Predictions of a model fitted to DFT for materials that may not exist (not first-principles results).

We ran ML-r²SCAN+rVV10 on La<sub>2</sub>SeS<sub>2</sub> (No. 71) (for T = 300 K) and found that its lattice thermal conductivity is 5 W/(m K).